# Approximate values from a learned model for possibly hypothetical materials

[ML-r²SCAN] crystalline Ru3Hf on an a-Al2O3 substrate, with 4.5 interfacial O atoms per nm² (remark: a learned potential made the glass; this method failed a lab check): Φ_m,eff = 4.58 eV
[ML-r²SCAN] AuCa on amorphous HfO2 with 2 O/nm² between them (remark: a learned potential made the glass; this method failed a lab check): Φ_m,eff = 3.55 eV
[ML-r²SCAN] Lu3Pt on amorphous ZrO2 with 4.5 O/nm² between them (remark: a learned potential made the glass; this method failed a lab check): Φ_m,eff = 3.47 eV
[ML-r²SCAN] Ir3Lu on an a-HfSiO4 substrate (remark: a learned potential made the glass; this method failed a lab check): Φ_m,eff = 4.21 eV
[ML-r²SCAN] Fe on an a-ZrO2 substrate (remark: a learned potential made the glass; this method failed a lab check): Φ_m,eff = 4.28 eV
[ML-r²SCAN] crystalline Pd3Hf on amorphous SiO2 (remark: a learned potential made the glass; this method failed a lab check): Φ_m,eff = 4.27 eV
[ML-r²SCAN] RuSr on an a-ZrO2 substrate (remark: a learned potential made the glass; this method failed a lab check): Φ_m,eff = 3.56 eV
[ML-r²SCAN] Fe3Ti on an a-HfO2 substrate (remark: a learned potential made the glass; this method failed a lab check): Φ_m,eff = 3.87 eV
[ML-r²SCAN] crystalline IrW on an a-ZrO2 substrate (remark: a learned potential made the glass; this method failed a lab check): Φ_m,eff = 4.37 eV
[ML-r²SCAN] NbRh on an a-Al2O3 substrate (remark: a learned potential made the glass; this method failed a lab check): Φ_m,eff = 4.13 eV
[ML-r²SCAN] HfRh on an a-Al2O3 substrate (remark: a learned potential made the glass; this method failed a lab check): Φ_m,eff = 3.93 eV
[ML-r²SCAN] crystalline TaZrC2 on an a-Al2O3 substrate, with 4.5 interfacial O atoms per nm² (remark: a learned potential made the glass; this method failed a lab check): Φ_m,eff = 3.79 eV
[ML-r²SCAN] Nb3Al on an a-HfO2 substrate (remark: a learned potential made the glass; this method failed a lab check): Φ_m,eff = 3.70 eV
[ML-r²SCAN] Ir3Lu on amorphous Al2O3 (remark: a learned potential made the glass; this method failed a lab check): Φ_m,eff = 4.07 eV
[ML-r²SCAN] PbPt on an a-ZrO2 substrate, with 4.5 interfacial O atoms per nm² (remark: a learned potential made the glass; this method failed a lab check): Φ_m,eff = 5.08 eV
[ML-r²SCAN] crystalline Y on an a-ZrO2 substrate (remark: a learned potential made the glass; this method failed a lab check): Φ_m,eff = 3.51 eV
[ML-r²SCAN] crystalline Hf3W on an a-ZrO2 substrate (remark: a learned potential made the glass; this method failed a lab check): Φ_m,eff = 3.58 eV
[ML-r²SCAN] crystalline Ru3Hf on an a-ZrO2 substrate (remark: a learned potential made the glass; this method failed a lab check): Φ_m,eff = 4.08 eV
[ML-r²SCAN] PdTi on an a-Al2O3 substrate (remark: a learned potential made the glass; this method failed a lab check): Φ_m,eff = 4.01 eV
[ML-r²SCAN] crystalline TaWC2 on an a-HfO2 substrate (remark: a learned potential made the glass; this method failed a lab check): Φ_m,eff = 4.04 eV
[ML-r²SCAN] crystalline HfNbN2 on an a-SiO2 substrate (remark: a learned potential made the glass; this method failed a lab check): Φ_m,eff = 4.70 eV
[ML-r²SCAN] W3Mo on amorphous SiO2 (remark: a learned potential made the glass; this method failed a lab check): Φ_m,eff = 4.10 eV
[ML-r²SCAN] crystalline Ti3TaC4 on an a-Al2O3 substrate (remark: a learned potential made the glass; this method failed a lab check): Φ_m,eff = 4.28 eV
[ML-r²SCAN] Cd3Pt on amorphous ZrO2 with 7 O/nm² between them (remark: a learned potential made the glass; this method failed a lab check): Φ_m,eff = 5.25 eV